Approximate values: calculated results with some random noise added.

The approximate HSE06+SOC prediction for the valence band offset ΔEv (positive if lower in AlAs) of the InAlP (12.5% In)/AlAs interface, strained to GaAs (110) is about -0.15 eV.
For the valence band offset ΔEv (positive if lower in AlAs₀.₀₆₂₅Sb₀.₉₃₇₅) of CdSe0.875Te0.125/AlAs0.0625Sb0.9375 on InAs(110), approximate HSE06+SOC yields -0.98 eV.
What does approximate HSE06+SOC give for the valence band offset ΔEv (positive if lower in Zn₀.₈₁₂₅Mg₀.₁₈₇₅S₀.₂₅Se₀.₇₅) of the Zn₀.₁₈₇₅Mg₀.₈₁₂₅S₀.₅₆₂₅Se₀.₄₃₇₅/Zn₀.₈₁₂₅Mg₀.₁₈₇₅S₀.₂₅Se₀.₇₅ interface, strained to ZnSe (001)? -0.64 eV.
With approximate dielectric-dependent hybrid+SOC, the valence band offset ΔEv (positive if lower in KNbO₃) for the Y₀.₅Bi₀.₅Al₀.₂₅In₀.₇₅O₃/KNbO₃ interface, strained to KNbO₃ (001) is about 1.0 eV.
